Rough figures, taken from calculations and perturbed at random.

The approximate HSE06 data give the segregation energy from bulk In<sub>0.5</sub>Ga<sub>0.5</sub>As for interfacial As-site N in the In<sub>0.5</sub>Al<sub>0.5</sub>As/In<sub>0.5</sub>Ga<sub>0.5</sub>As(001) heterostructure (at a coverage of 1.44 × 10¹⁴ atoms cm⁻²) as about -0.63 eV.
For reference, the approximate r2SCAN+rVV10 with HSE06 band edges conduction band discontinuity ΔE<sub>c</sub> (positive if higher in Bi<sub>2</sub>Te<sub>2</sub>Se) for Bi2Te2Se on antimonene (remark: unreliable, as it has next to no gap) is about -1.5 eV.
In this work, the GB segregation energy at the energetically preferred site for the vanadium impurity in Mo at T = 500 K at the approximate r2SCAN level is 0.0 eV.
Using approximate r2SCAN+rVV10 with HSE06 band edges, we find that the valence band discontinuity ΔE<sub>v</sub> (positive if higher in TaBO<sub>4</sub>) for I41/amd TaBO4(110) on F-43m GaN(110) is -1.40 eV.
The approximate HSE06 + SOC conduction band discontinuity ΔE<sub>c</sub> (positive if higher in Al<sub>0.6875</sub>Ga<sub>0.3125</sub>N) for Al0.5625Ga0.4375N/Al0.6875Ga0.3125N on AlN(0001) is 0.14 eV.
As for the ZnO(0001)/Cr interface (remark: this method failed its lab check), the φ<sub>Bp</sub> with approximate r2SCAN with HSE06 band edges comes out at 2.73 eV.
